monoclinic Ca4Mg (C2/m) | ML-DFT-r2SCAN | resistivity at 300 K 16.9 μΩ cm